Output of a DFT surrogate for real and hypothetical materials.

In0.25Al0.5625Ga0.1875As/Al0.8125Ga0.1875As0.4375Sb0.5625, pseudomorphic on In0.375Ga0.625As(110) by ML-HSE06+SOC (remark: this method failed a lab check) → Ec(Al0.8125Ga0.1875As0.4375Sb0.5625) - Ec(In0.25Al0.5625Ga0.1875As) 0.15 eV
Al0.125Ga0.875As0.5625Sb0.4375/GaAs0.6875Sb0.3125, pseudomorphic on InP(001) by ML-HSE06+SOC (remark: this method failed a lab check) → Ec(GaAs0.6875Sb0.3125) - Ec(Al0.125Ga0.875As0.5625Sb0.4375) -0.21 eV
Al0.625Ga0.375As/Ge, pseudomorphic on In0.125Ga0.875As(001) by ML-HSE06+SOC (remark: this method failed a lab check) → Ec(Ge) - Ec(Al0.625Ga0.375As) -0.31 eV
Al0.0625Ga0.9375As0.4375Sb0.5625/In0.1875Al0.3125Ga0.5As, pseudomorphic on InP(001) by ML-HSE06+SOC (remark: this method failed a lab check) → Ec(In0.1875Al0.3125Ga0.5As) - Ec(Al0.0625Ga0.9375As0.4375Sb0.5625) -0.12 eV
MgS/Al0.4375Ga0.5625As on Al0.5625Ga0.4375As(110) by ML-HSE06+SOC (remark: this method failed a lab check) → Ec(Al0.4375Ga0.5625As) - Ec(MgS) -0.09 eV
In0.9375Al0.0625As0.875Sb0.125/In0.5625Al0.4375As0.6875Sb0.3125, pseudomorphic on InP(001) by ML-HSE06+SOC (remark: this method failed a lab check) → Ec(In0.5625Al0.4375As0.6875Sb0.3125) - Ec(In0.9375Al0.0625As0.875Sb0.125) 0.63 eV
AlSb/In0.875Al0.125As, pseudomorphic on InP(001) by ML-HSE06+SOC (remark: this method failed a lab check) → Ec(In0.875Al0.125As) - Ec(AlSb) -0.88 eV
In0.5625Ga0.4375As/GaAs0.3125Sb0.6875 on InP0.9375Sb0.0625(001) by ML-HSE06+SOC (remark: this method failed a lab check) → Ec(GaAs0.3125Sb0.6875) - Ec(In0.5625Ga0.4375As) 0.56 eV
In0.375Al0.625As0.1875P0.8125/In0.3125Al0.6875Sb, pseudomorphic on GaSb(001) by ML-HSE06+SOC (remark: this method failed a lab check) → Ec(In0.3125Al0.6875Sb) - Ec(In0.375Al0.625As0.1875P0.8125) 0.71 eV
GaSb/In0.8125Ga0.1875As0.8125Sb0.1875 on GaAs(001) by ML-HSE06+SOC (remark: this method failed a lab check) → Ec(In0.8125Ga0.1875As0.8125Sb0.1875) - Ec(GaSb) -0.64 eV
Al0.9375Ga0.0625As0.0625P0.9375/AlAs0.6875P0.3125, pseudomorphic on In0.375Ga0.625P(001) by ML-HSE06+SOC (remark: this method failed a lab check) → Ec(AlAs0.6875P0.3125) - Ec(Al0.9375Ga0.0625As0.0625P0.9375) 0.24 eV
GaSb/Si0.03125Ge0.96875 on Si(001) by ML-HSE06+SOC (remark: this method failed a lab check) → Ec(Si0.03125Ge0.96875) - Ec(GaSb) 0.07 eV
In0.6875Ga0.3125As0.25P0.75/In0.25Al0.75P on Cd0.3125Mg0.6875S(110) by ML-HSE06+SOC (remark: this method failed a lab check) → Ec(In0.25Al0.75P) - Ec(In0.6875Ga0.3125As0.25P0.75) 0.20 eV
In0.6875Al0.3125P/Al0.5Ga0.5As0.5Sb0.5, pseudomorphic on GaSb(110) by ML-HSE06+SOC (remark: this method failed a lab check) → Ec(Al0.5Ga0.5As0.5Sb0.5) - Ec(In0.6875Al0.3125P) 0.33 eV
InP/In0.1875Al0.0625Ga0.75As0.25P0.75, pseudomorphic on GaAs0.25P0.75(001) by ML-HSE06+SOC (remark: this method failed a lab check) → Ec(In0.1875Al0.0625Ga0.75As0.25P0.75) - Ec(InP) 0.48 eV
In0.1875Ga0.8125P/GaAs0.5P0.5, pseudomorphic on InP(001) by ML-HSE06+SOC (remark: this method failed a lab check) → Ec(GaAs0.5P0.5) - Ec(In0.1875Ga0.8125P) -0.02 eV